Surrogate-model predictions

{"formula": "polar orthorhombic hafnium(IV) oxide", "sg": "#29", "case": "silicon–phosphorus defect pair (Si_{Hf}–P_{O})", "xc": "ML-estimated HSE06", "Eb (isolated defects minus complex) for Fermi level at the host's own trapped hole's level [eV]": 2.25}
{"formula": "β-trisilicon tetranitride", "case": "scandium–sulfur defect pair (Sc_{Si}–S_{N})", "xc": "estimated HSE06", "Eb (isolated defects minus complex) for S_{N}• + Sc_{Si}′ ⇌ (S_{N}–Sc_{Si})× [eV]": 0.89}
{"formula": "monoclinic zirconium(IV) oxide", "sg": "#14", "case": "nitrogen–carbon defect pair (N_{O}–C_{Zr})", "xc": "ML-HSE06", "Eb (isolated defects minus complex) for neutral pair from neutral constituents [eV]": 1.25}
{"formula": "theta-aluminum(III) oxide", "sg": "#12", "case": "chlorine–tantalum defect pair (Cl_{i}–Ta_{Al})", "xc": "estimated HSE06", "Eb (isolated defects minus complex) for Ta_{Al}•• + Cl_{i}• ⇌ (Ta_{Al}–Cl_{i})••• [eV]": -0.88}
{"formula": "anatase TiO2", "sg": "I41/amd", "case": "Mo on Ti's site next to interstitial H", "xc": "ML-estimated HSE06", "Eb (isolated defects minus complex) for neutral pair from neutral constituents [eV]": 0.03}
{"formula": "zinc monoxide (ZnO)", "case": "silicon–antimony defect pair (Si_{Zn}–Sb_{Zn})", "xc": "estimated HSE06", "Eb (isolated defects minus complex) for Fermi energy at the conduction band edge [eV]": -0.1}
{"formula": "alpha-quartz silicon(IV) oxide", "sg": "#154", "case": "carbon–boron defect pair (C_{i}–B_{Si})", "xc": "estimated HSE06", "Eb (isolated defects minus complex) for neutral pair from neutral constituents [eV]": 4.5}
{"formula": "gallium mononitride (GaN)", "case": "scandium–copper defect pair (Sc_{Ga}–Cu_{Ga})", "xc": "estimated HSE06", "Eb (isolated defects minus complex) for Cu_{Ga}× + Sc_{Ga}× ⇌ (Cu_{Ga}–Sc_{Ga})× [eV]": 0.08}